Read every value below as a machine-learned estimate of what the stated method would give, not as a calculation or measurement. Some random noise has been added.

For interstitial aluminum at an interface site in the TiB2/Ge (001) stack (remark: an idealized interface), ML-estimated r2SCAN gives the interfacial segregation energy (energy at the preferred interface site, taking the semiconductor interior as zero) as -2.30 eV.
This section concerns one carbon atom in an interstitial position at the boundary between SiGe (110) and a film of Pd2Si (remark: an idealized interface), whose segregation energy (minimum dopant energy over interface sites minus its energy within the semiconductor) in ML-estimated r2SCAN is -2.94 eV.
As for a nearest-neighbor Bi_O–S_i pair in cubic Y2O3 (Ia-3), the binding energy E_b for neutral pair from neutral constituents (positive = bound) with ML-estimated HSE06 comes out at 2.53 eV.
For Cd (0001) in contact with B-terminated aluminium diboride-structured HfB2 (0001) across an interface containing oxygen at a dose of 1.4e15 cm^-2 (remark: not checked against measurements), ML-estimated r2SCAN gives the relaxed interfacial work of separation as 0.0 J m⁻².
Entry for BaGe6 on Si (001) with the vanadium interstitial at the interface (remark: an idealized interface): ML-estimated r2SCAN dopant segregation energy (best interface site relative to the semiconductor interior, negative if the interface is preferred) = -1.4 eV.
Within the ML-estimated r2SCAN+rVV10 approximation, the impurity-modified work of separation for an interface holding 10.0 atoms of sulfur per square nanometre between Pb (111) and rock salt-structured NaCl (110) (remark: this method failed a lab check: a work of adhesion's change between two substrates) takes the value about 0.2 J m⁻².
For a system consisting of Ti on Ga's site next to interstitial F in zinc-blende GaSb (F-43m), the ML-estimated HSE06 binding energy (positive if they attract) (between neutral defects) is 2.56 eV.
Entry for an Au dopant on a Si site adjacent to a Cu dopant on a Si site in zinc-blende SiGe (ordered alloy structure): ML-estimated HSE06 binding energy of the complex (> 0 is attractive) for neutral defects = 0.65 eV.
In the case of the interface between Au (111) and tungsten carbide-structured MoC (10-10) containing 6.7e14 atoms/cm² of carbon (remark: not checked against measurements), the relaxed adhesion energy (work per area to split the interface, minimized over which surface keeps the impurity) from ML-estimated r2SCAN is about 0.86 J m⁻².
